formula & space group & case & method & migration barrier [eV] \\
\hline
distrontium titanate (Sr2TiO4) & P21/c & Sr vacancy (V_Sr) diffusion, ion charge: 2, path: the easiest & ML-HSE06 on a learned potential's paths & 1.60 \\
BeZn3S4 & I-42m & Zn_i diffusion, ion charge: 2, path: the easiest & ML-r2SCAN on a learned potential's paths & 0.61 \\
Mn2LaNiO6 & P4/mmm & O vacancy (V_O) diffusion, path: the easiest & ML-r2SCAN+U on a learned potential's paths & 0.90 \\
InZnLa2 & Fm-3m & Zn_i diffusion, path: the easiest & ML-r2SCAN on a learned potential's paths & 0.29 \\
cadmium diarsenide (CdAs2) & P-4n2 & Cd vacancy (V_Cd) diffusion, ion charge: 2, path: the easiest & ML-HSE06 on a learned potential's paths & 0.79 \\
strontium iron niobate (Sr2FeNbO6) & P21/c & Sr vacancy (V_Sr) diffusion, ion charge: 2, path: the easiest & ML-r2SCAN+U on a learned potential's paths & 3.47 \\
AlNb3N2 & P63/mmc & Al vacancy (V_Al) diffusion, path: the easiest & ML-r2SCAN on a learned potential's paths & 0.78 \\
silicon dioxide (SiO2) & Cmce & O vacancy (V_O) diffusion, ion charge: 2, path: the easiest & ML-HSE06 on a learned potential's paths & 0.95 \\
NiScGe3 & Cmmm & Ge vacancy (V_Ge) diffusion, path: the easiest & ML-r2SCAN on a learned potential's paths & 0.52 \\
Sc3GaAs4 & P-43m & Sc_i diffusion, ion charge: 3, path: the easiest & ML-HSE06 on a learned potential's paths & 0.97 \\
Sn2BAs & I-42d & As migration by the vacancy mechanism, path: the easiest & ML-r2SCAN on a learned potential's paths & 2.17 \\
NiCs8O2 & C222 & O vacancy (V_O) diffusion, ion charge: -2, path: the easiest & ML-r2SCAN on a learned potential's paths & 1.01 \\